Output of a DFT surrogate for known or invented materials (not first-principles results)

ML-r2SCAN+rVV10 run on C40-type TaSi2(11−21) covered by AgMg(110) (remark: this method failed a lab check) finished: work of separation = 2.18 J/m²
ML-r2SCAN+rVV10 run on scheelite-type SrMoO4(001) covered by Pt(111) (remark: this method failed a lab check) finished: work of separation = 0.71 J/m²
ML-r2SCAN+rVV10 run on scheelite-type PbWO4(101) covered by Pb(001) (remark: this method failed a lab check) finished: work of separation = 0.32 J/m²
ML-r2SCAN+rVV10 run on Al(111) on NaTaO3(010) (orthorhombic perovskite structure) (remark: this method failed a lab check) finished: work of separation = 0.65 J/m²